Rough figures, taken from calculations and perturbed at random.

For As_Ge on the film side of the a-Ti$_{0.50}$Ge$_{0.50}$/Ge contact (sample 2, site 12, coordinated by 7 Ti), the energy of segregation from the bulk expected from approximate r²SCAN (VASP, relaxed) is about -1.54 eV.
The approximate r²SCAN (VASP, relaxed, spin orbit: False) functional places the energy of segregation from the bulk for the In-for-Si substitution at plane 5, site 1 (4-fold coordinated by Si) in a-Ni$_{0.50}$Si$_{0.50}$-on-Si contact sample 4 at 0.0 eV.
For the energy of segregation from the bulk of the amorphous Ti$_{0.50}$(Si,Ge)0.50 contact to Si$_{0.5}$Ge$_{0.5}$ with As replacing Ge in the film (wide sample 3, site 17, neighbouring atoms 5 Ti, 1 Ge and 3 Si), approximate HSE06+SOC (Ansatz) yields about -1.3 eV.
For the In-for-Si substitution at plane 3, site 2 (4-fold coordinated by Si) in a-Ti$_{0.50}$Si$_{0.50}$-on-Si contact sample 1, the approximate HSE06+SOC energy of segregation from the bulk is about -0.44 eV.
Our approximate r²SCAN (VASP, relaxed, k points: 4) estimate of the energy of segregation from the bulk for the B-for-Si substitution at plane 3, site 1 (4-fold coordinated by Si) in a-Ni$_{0.50}$Si$_{0.50}$-on-Si contact sample 4 is about 0.05 eV.
Property: energy of segregation from the bulk; system: the Ga-for-Si substitution at plane 3, site 2 (4-fold coordinated by Si) in a-Ti$_{0.50}$Si$_{0.50}$-on-Si contact sample 22; approximate r²SCAN (VASP, relaxed, force limit: 0.01) value: about -0.29 eV.
This section concerns the Sn-on-Si substitution with 7 Ti and 2 Si neighbours in the film of the a-Ti$_{0.62}$Si$_{0.38}$-on-Si contact (site 7, sample 1), whose energy of segregation from the bulk in approximate r²SCAN (VASP, relaxed, spin orbit: False) is about 0.64 eV.
With exchange and correlation described by approximate r²SCAN (VASP, relaxed), the energy of segregation from the bulk for the In-for-Si substitution at plane 3, site 2 (4-fold coordinated by Si) in a-Ti$_{0.33}$Si$_{0.67}$-on-Si contact sample 3 is -0.4 eV.
Next is the Se dopant occupying Si site 6 in the amorphous Ti$_{0.50}$Si$_{0.50}$ contact film on Si (wide sample 3, neighboring atoms: 7 Ti and 2 Si), where approximate r²SCAN (Ansatz, on VASP's structure) puts the energy of segregation from the bulk at -1.32 eV.
The value we adopt for the approximate r²SCAN (Ansatz, on VASP's structure) energy of segregation from the bulk of the As-on-Si substitution with 6 Ti and 2 Si neighbours in the film of the a-Ti$_{0.62}$Si$_{0.38}$-on-Si contact (site 11, sample 2) is -0.6 eV.
Note on S for Si in plane 1 (site 3, with 6 Ti and 2 Si as neighbours) at a contact of amorphous Ti0.50Si0.50 on Si, sample 11: energy of segregation from the bulk with approximate HSE06+SOC is about -2.96 eV.
Our approximate r²SCAN (VASP, relaxed, k points: 6) estimate of the energy of segregation from the bulk for Se for Si in plane 5 (site 1, with 1 Ge and 3 Si as neighbours) at a contact of amorphous Ti0.33(Si,Ge)0.67 on Si0.5Ge0.5, sample 4 is about -0.42 eV.
Modelling the S-for-Si substitution at plane 3, site 3 (4-fold coordinated by Si) in a-Hf$_{0.50}$Si$_{0.50}$-on-Si contact sample 4 with approximate HSE06+SOC, one finds that the energy of segregation from the bulk is about -1.1 eV.
For Sb-doped a-Ti$_{0.50}$(Si,Ge)0.50/Si$_{0.5}$Ge$_{0.5}$ contact sample 3 (dopant on Si site 1, layer 2, neighbors: 4 Si), approximate r²SCAN (VASP, relaxed) gives the energy of segregation from the bulk as about -0.94 eV.
For the As-for-Si substitution at plane 3, site 1 (4-fold coordinated by Si) in a-Ti$_{0.50}$Si$_{0.50}$-on-Si contact sample 14, the energy of segregation from the bulk at the approximate HSE06+SOC level of theory is about -0.29 eV.
In the approximate HSE06+SOC description of the B-for-Si substitution on the amorphous side of the Ti$_{0.33}$(Si,Ge)0.67/Si$_{0.5}$Ge$_{0.5}$ junction (sample 3, site 2, local environment: 2 Ti, 3 Ge, 1 Si), the energy of segregation from the bulk is -0.54 eV.
Entry for the Ga-doped a-Ti$_{0.50}$(Si,Ge)0.50/Si$_{0.5}$Ge$_{0.5}$ contact (wide-cell sample 7, dopant on Ge site 5 in plane 3, with 2 Ge and 2 Si neighbors): approximate r²SCAN (VASP, relaxed) energy of segregation from the bulk = -0.21 eV.
